Rb3Ta3O6(BO3)2 in P-62m / ML-HSE / electronic permittivity: 3.68
KSbB2O6 in Cc / ML-HSE / electronic permittivity: 2.69
Fr2Rh2O5 in Pbam / ML-r2SCAN+U and HSE06 / electronic permittivity: 6.34
NaLi3Y4O8 in I4_1/amd / ML-r²SCAN / electronic permittivity by r2SCAN: 3.50
Ba13Ca2Ta2O21 in I4/m / ML-HSE / electronic permittivity: 3.78
Sr2CoMoO6 in C2/m / ML-r2SCAN+U and HSE06 / electronic permittivity: 4.91
KAsTe in R-3m / ML-r²SCAN / electronic permittivity by r2SCAN: 6.42
Al2Ta2O7F2 in C2/m / ML-HSE / electronic permittivity: 3.30
In2Ag3SnAsO9 in P2_1/m / ML-HSE06, on the structure from r2SCAN / electronic permittivity: 4.33
Sb3SBr7 in Cm / ML-r2SCAN and r2SCAN+rVV10 / electronic permittivity: 5.74
KBe2V3GeO12 in Cmm2 / ML-HSE06, on the structure from r2SCAN+rVV10 / electronic permittivity in HSE06: 3.19
Ba2SrMgZr2O8 in P-3m1 / ML-r²SCAN / electronic permittivity by r2SCAN: 4.08
AgCdO2 in C2/m / ML-r2SCAN+U and HSE06 / electronic permittivity: 7.79
LiGa3SiSb2 in P3m1 / ML-r²SCAN / electronic permittivity by r2SCAN: 15.7
Mg6Zn3HgTe10 in P222_1 / ML-r²SCAN / electronic permittivity by r2SCAN: 6.29
Hf8O15 in P1 / ML-r²SCAN / electronic permittivity by r2SCAN: 5.29
Ag2HgSiTeO3 in Cm / ML-r²SCAN / electronic permittivity by r2SCAN: 6.66
LiLaCd2Te4 in P3m1 / ML-r²SCAN / electronic permittivity by r2SCAN: 6.86
Rb7Mn4Co3P2S19 in Pmmm / ML-HSEsol / electronic permittivity: 4.86
ZrIn4Ga3CoSe9 in P-1 / ML-r²SCAN / electronic permittivity: 12.0
Rb4Mg3H10 in Cmce / ML-r²SCAN / electronic permittivity by r2SCAN: 3.02
Ca2Cu2OI5 in C2/m / ML-r²SCAN / electronic permittivity: 4.81
CuAl3Te5 in P1 / ML-r²SCAN / electronic permittivity: 7.82
CsHoS2 in P63/mmc / ML-r²SCAN / electronic permittivity by r2SCAN: 4.66